Estimated by a model fitted to DFT

β-Si3N4, Na at an interstitial site and the Zr_Si substitutional defect side by side by ML-predicted HSE06 (remark: shallow levels aren't counted) → transition level above valence band (0/-1) 4.15 eV
HfZrO4 (Pc), La_Zr substitution next to Li at a Zr site, an ordered alloy by ML-predicted HSE06 → binding energy (positive if they attract) (La_Zr(0) + Li_Zr(0) → La_Zr–Li_Zr(0)) 1.36 eV
zinc-blende GaAs, W-on-Ga substitution next to substitutional Si on the As site by surrogate HSE06 → binding energy with the Fermi level at mid-gap 0.66 eV
bixbyite In2O3, Si at an In site beside substitutional Sc on the In sublattice by ML-predicted HSE06 → binding energy (attraction positive) for Sc_In(0) + Si_In(+1) → Sc_In–Si_In(+1) 0.16 eV